I-4 Ni3P(100) on P-4m2 Si3Ge(112) [diamond structure (110)] by ML-r2SCAN+rVV10 (remark: this method failed a lab check) → work of separation 2.93 J/m²
R3m NiS(10-11) on Pca21 ZrO2(210) by ML-r2SCAN+rVV10 (remark: this method failed a lab check) → work of separation 0.97 J/m²
Pmmn Cu3Sn(100) on P63/mcm Zr5Al3C(10-11), fit 2 by ML-r2SCAN+rVV10 (remark: this method failed a lab check) → work of separation 2.78 J/m²
TaN (10-10) [P-62m]/tetragonal Ga2AsP (100) [zincblende (110)] junction by ML-r2SCAN+rVV10 (remark: this method failed a lab check) → work of separation 2.37 J/m²
bcc Na (111)/trigonal BaMg2As2 (0001) junction by ML-r2SCAN+rVV10 (remark: this method failed a lab check) → work of separation 0.59 J/m²
P63mc PbI2(0001) on R-3m Bi2Se3(0001) by ML-r2SCAN+rVV10 (remark: this method failed a lab check) → work of separation 0.20 J/m²
P-62m Pd2Ge(10-11) on P21212 Pd7Se4(010) by ML-r2SCAN+rVV10 (remark: this method failed a lab check) → work of separation 2.35 J/m²
Ia-3 La2O3(110) on I41/amd YVO4(100) by ML-r2SCAN+rVV10 (remark: this method failed a lab check) → work of separation 1.02 J/m²
hexagonal YCu5 (0001)/tetragonal CaHCl (001) junction by ML-r2SCAN+rVV10 (remark: this method failed a lab check) → work of separation 0.47 J/m²
cubic GaP (110)/cubic CsPbCl3 (100) junction, fit 3 by ML-r2SCAN+rVV10 (remark: this method failed a lab check) → work of separation 0.43 J/m²
orthorhombic GaO2H (100)/WC-type ZrTe (10-11) junction by ML-r2SCAN+rVV10 (remark: this method failed a lab check) → work of separation 1.68 J/m²
hexagonal Mg (0001)/orthorhombic PdP2O6 (010) junction by ML-r2SCAN+rVV10 (remark: this method failed a lab check) → work of separation 1.90 J/m²
cubic ScAl3 (100)/cubic CdTe (110) junction by ML-r2SCAN+rVV10 (remark: this method failed a lab check) → work of separation 1.03 J/m²
cubic FeCo (110)/cubic In2O3 (100) junction by ML-r2SCAN+rVV10 (remark: this method failed a lab check) → work of separation 2.17 J/m²
α-AlAsO4 (0001)/α-BiNbO4 (010) junction by ML-r2SCAN+rVV10 (remark: this method failed a lab check) → work of separation 1.15 J/m²
TaN (10-11) [P-6m2]/rhombohedral RbLaO2 (10-14) junction by ML-r2SCAN+rVV10 (remark: this method failed a lab check) → work of separation 1.94 J/m²
cubic BaZrO3 (100)/monoclinic Ta2O5 (100) junction by ML-r2SCAN+rVV10 (remark: this method failed a lab check) → work of separation 2.01 J/m²
cubic LaZn (110)/cubic YN (100) junction by ML-r2SCAN+rVV10 (remark: this method failed a lab check) → work of separation 1.36 J/m²
orthorhombic YCuS2 (100)/InSe (0001) [P6_3/mmc] junction by ML-r2SCAN+rVV10 (remark: this method failed a lab check) → work of separation 0.23 J/m²
cubic AlAs (111)A/2H-AgAlO2 (10-10) junction by ML-r2SCAN+rVV10 (remark: this method failed a lab check) → work of separation 1.36 J/m²
hexagonal Nb3S4 (10-10)/wurtz-stannite Cu2ZnSiS4 (110) junction by ML-r2SCAN+rVV10 (remark: this method failed a lab check) → work of separation 0.94 J/m²
orthorhombic BaH2 (100)/trigonal BaMg2P2 (0001) junction by ML-r2SCAN+rVV10 (remark: this method failed a lab check) → work of separation 0.97 J/m²
cubic Cu3VS4 (110)/cubic Si (100) junction by ML-r2SCAN+rVV10 (remark: this method failed a lab check) → work of separation 1.20 J/m²
rhombohedral RbHoSe2 (10-14)/MAX-phase Zr2InN (0001) junction by ML-r2SCAN+rVV10 (remark: this method failed a lab check) → work of separation 1.51 J/m²